Machine-learning estimates, not calculations

crystal, symmetry, system, method, remark, result
zinc-blende GaAs, -, interstitial Co atom with a single Sb atom replacing Ga as its nearest neighbour, ML-predicted HSE06, shallow levels aren't counted, +2/+1 level below the conduction band minimum 0.28 eV
4H-SiC, -, Al on C's site next to interstitial Co, ML-predicted HSE06, shallow levels aren't counted, distance of the +3/+2 level below the conduction band 2.98 eV
monoclinic Ga2O3, -, nearest-neighbor pair of Si substituting for Ga and a Mo_Ga substitution, ML-predicted HSE06, shallow levels aren't counted, +3/+2 level below the conduction band minimum 2.4 eV
zinc-blende InP, F-43m, complex of Ag in place of one In atom and Be on the In site, ML-HSE06, shallow levels aren't counted, 0/-1 thermodynamic level below the CBM 1.21 eV
silicon, -, missing silicon atom next to a nitrogen atom at an interstitial site, surrogate HSE06, shallow levels aren't counted, transition level below conduction band (0/-1) 0.36 eV